| Crystal | Symmetry | Method | Shear modulus [GPa] |
|---|---|---|---|
| LaTa2O6 | C2/m | ML-r²SCAN | 61 |
| Sc5Te6 | C2/m | ML-r²SCAN | 35.4 |
| Hf15Cr3Ru18Pt4 | P4/mmm | ML-r²SCAN | 101 |
| K2MnF8 | Pnma | ML-r2SCAN+rVV10 | 11.3 |
| Cs4Sc3Ti4N7 | C2/m | ML-PBEsol | 22.5 |
| NaGaTe2 | R-3m | ML-r2SCAN+rVV10 | 18.0 |
| Sc2Zn21Cu4Au7 | Fmm2 | ML-r²SCAN | 36.6 |
| LaAg3Al | I4mm | ML-r²SCAN | 15.6 |